Output of a DFT surrogate for known or invented materials.

## Sr15Pd5O24 (space group R32, rhombohedral)
ML-r2SCAN and HSE06 results
static permittivity: 14.3

## Sr2CoNpO6 (space group P-1, triclinic)
ML-r2SCAN+U and HSE06 results
static permittivity: 17.3